crystal, symmetry, case, functional, remark, result
Ba₃SiS₅, "Pnma, #62", N_S, "an ML model of the study of a defect (r2SCAN+rVV10, against HSE06's band edges)", further charges may be stable, "defect formation energy E_f (EF at midgap, most favorable chemical potentials) 2.0 eV"
BaYCuSe₃, "Cmcm, #63", "vanadium-on-Se substitution, in the growth that favours it most", ML-r2SCAN+rVV10 with HSE06 band edges, further charges may be stable, formation energy ΔEf with the Fermi level at the center of the bandgap 3.3 eV
Li₂Al₂TeSe₃, "C2, #5", "Se_Al, in the growth that favours it most", ML-r2SCAN+rVV10 with HSE06 band edges, further charges may be stable, formation energy ΔEf with the Fermi level at the center of the bandgap 2.6 eV
tellurium, "P3₁21, #152", Baᵢ, "an ML model of the study of a defect (r2SCAN+rVV10, against HSE06's band edges)", further charges may be stable, "defect formation energy E_f (EF at midgap, most favorable chemical potentials) 3.2 eV"
ordered GaSb₀.₁₂₅As₀.₈₇₅, "F-43m, #216", "Sb_Ga, in the growth that favours it most", ML-r2SCAN with HSE06 band edges, further charges may be stable, formation energy ΔEf with the Fermi level at the center of the bandgap 1.8 eV
zinc carbodiimide, "P6₃/mmc, #194", "V_Zn, in the growth that favours it most", ML-r2SCAN with HSE06 band edges, further charges may be stable, formation energy ΔEf with the Fermi level at the center of the bandgap 1.9 eV
Hg₂CdZnS₄, "I-42m, #121", "Br_S, in the growth that favours it most", ML-r2SCAN with HSE06 band edges, further charges may be stable, formation energy ΔEf with the Fermi level at the center of the bandgap 0.0 eV
PdSnS4, R-3m, "Sn vacancy, in the growth that favours it most", ML-r2SCAN+rVV10 with HSE06 band edges, further charges may be stable, formation energy ΔEf with the Fermi level at the center of the bandgap 2.6 eV
Rb₂BeSiSe₄, "I-4, #82", "Se_Si, in the growth that favours it most", ML-r2SCAN with HSE06 band edges, further charges may be stable, formation energy ΔEf with the Fermi level at the center of the bandgap 1.4 eV
NdAs3Se9, Cmcm, "Ni on As's site, in the growth that favours it most", ML-r2SCAN with HSE06 band edges, further charges may be stable, formation energy ΔEf with the Fermi level at the center of the bandgap 1.3 eV
GeSe2, I-42d, "Au on Se's site, in the growth that favours it most", ML-r2SCAN+rVV10 with HSE06 band edges, further charges may be stable, formation energy ΔEf with the Fermi level at the center of the bandgap 1.3 eV
Cs2NaErCl6, Fm-3m, "In on Na's site, in the growth that favours it most", ML-r2SCAN+rVV10 with HSE06 band edges, further charges may be stable, formation energy ΔEf with the Fermi level at the center of the bandgap 0.3 eV
Y3RuO6, R-3, "Ru on Y's site, in the growth that favours it most", ML-r2SCAN with HSE06 band edges, further charges may be stable, formation energy ΔEf with the Fermi level at the center of the bandgap 1.8 eV
KSb₃O₈, "Cmcm, #63", "Gaᵢ, in the growth that favours it most", ML-r2SCAN with HSE06 band edges, further charges may be stable, formation energy ΔEf with the Fermi level at the center of the bandgap -0.8 eV
Ag₂Al₂TeS₃, "C2, #5", "V_Ag, in the growth that favours it most", ML-r2SCAN with HSE06 band edges, further charges may be stable, formation energy ΔEf with the Fermi level at the center of the bandgap 0.2 eV
Mg₆SeS₅, "C2/m, #12", "Ti_Mg, in the growth that favours it most", ML-r2SCAN with HSE06 band edges, further charges may be stable, formation energy ΔEf with the Fermi level at the center of the bandgap 0.1 eV
thorium nitride iodide, "C222₁, #20", "V_N, in the growth that favours it most", ML-r2SCAN+rVV10 with HSE06 band edges, further charges may be stable, formation energy ΔEf with the Fermi level at the center of the bandgap -0.7 eV
calcium gallium sulfide, "Fddd, #70", "Na_Ca, in the growth that favours it most", ML-r2SCAN with HSE06 band edges, further charges may be stable, formation energy ΔEf with the Fermi level at the center of the bandgap -0.2 eV
SrZr₄(AsO₄)₆, "R-3, #148", "Mo_As, in the growth that favours it most", ML-r2SCAN with HSE06 band edges, further charges may be stable, formation energy ΔEf with the Fermi level at the center of the bandgap 0.3 eV
RbSnGeSiP₃, "Pnma, #62", "O_P, in the growth that favours it most", ML-r2SCAN with HSE06 band edges, further charges may be stable, formation energy ΔEf with the Fermi level at the center of the bandgap 1.9 eV
lutetium orthotantalate, "P2/c, #13", Pᵢ, "an ML model of the study of a defect (r2SCAN, against HSE06's band edges)", further charges may be stable, "defect formation energy E_f (EF at midgap, most favorable chemical potentials) 3.7 eV"
La₃InSe₆, "P-3m1, #164", "Seᵢ, in the growth that favours it most", ML-r2SCAN with HSE06 band edges, further charges may be stable, formation energy ΔEf with the Fermi level at the center of the bandgap 1.1 eV
yttrium sulfofluoride, "P4/nmm, #129", "Zr_Y, in the growth that favours it most", ML-r2SCAN with HSE06 band edges, further charges may be stable, formation energy ΔEf with the Fermi level at the center of the bandgap -0.1 eV
Y₄Cu₃W₂O₁₅, "P-1, #2", "F_O, in the growth that favours it most", ML-r2SCAN+rVV10 with HSE06 band edges, further charges may be stable, formation energy ΔEf with the Fermi level at the center of the bandgap -0.1 eV